Machine-learning estimates, not calculations

| compound | method | remark | work of separation W<sub>sep</sub> [J m-2] |
|---|---|---|---|
| AlAs (100) with a cubic SrZrO<sub>3</sub> (100) overlayer | ML-predicted r²SCAN+rVV10 | - | 1.9 |
| Pm-3m VTc(110) on R-3m MgAl2Se4(0001) | ML-predicted r²SCAN+rVV10 | this method failed a lab check: work of separation | 0.8 |
| SrN<sub>2</sub>O<sub>6</sub> (110) with a Mg<sub>2</sub>Si (110) overlayer | ML-predicted r²SCAN+rVV10 | - | 1.6 |
| Fm-3m Pd(100) on P4/nmm BaZrN2(001) | ML-predicted r²SCAN+rVV10 | this method failed a lab check: work of separation | 1.8 |
| FeNi<sub>3</sub> (111) with a TmAu (110) overlayer | ML-predicted r²SCAN+rVV10 | - | 3.3 |
| Rb<sub>2</sub>S (111) with a SrCaSi (001) overlayer | ML-predicted r²SCAN+rVV10 | - | 0.4 |
| Hf (10-10) with a TbMg (110) overlayer | ML-predicted r²SCAN+rVV10 | - | 2.4 |
| Ni(111) on Si-ended Mo5Si3(110) (W5Si3 structure) | ML-predicted r²SCAN+rVV10 | this method has passed no lab check, and failed one on pairs that react | 4.5 |